Ga6GePd7Ru (Fd-3m, cubic) was studied in ML-DFT (r2SCAN), where its lattice vibrational free energy at 600 K equals -188 meV per atom.
Within ML-DFT (r2SCAN), CsCuZrS3 (Cmcm, orthorhombic) is found to have a lattice vibrational free energy at 600 K of -159 meV per atom.
Within ML-r2SCAN+rVV10, CuCr2Te4 (Fd-3m, cubic) is found to have a lattice vibrational free energy at 600 K of -182 meV per atom.
Within ML-r2SCAN+rVV10, Bi3AlS6 (Cmc2_1, orthorhombic) is found to have a lattice vibrational free energy at 600 K of -168 meV per atom.
Within ML-DFT (r2SCAN), Na3YbF7 (Cm, monoclinic) is found to have a lattice vibrational free energy at 600 K of -116 meV per atom.
Within ML-DFT (r2SCAN), PbCuP2O7 (P21/c) is found to have a lattice vibrational free energy at 600 K of -27 meV per atom.
Within ML-DFT (r2SCAN), ZrIr (Cmcm, orthorhombic) is found to have a lattice vibrational free energy at 600 K of -181 meV per atom.
Ba2Zn2Sb3 (C2/m, monoclinic) was studied in ML-r2SCAN+rVV10, where its lattice vibrational free energy at 600 K equals -232 meV per atom.